a-Ni44N24C22B10 (ρ = 2.835 g/cm³) by ML-r²SCAN+rVV10 (remark: a learned potential made the glass) -> Young's modulus E 269 GPa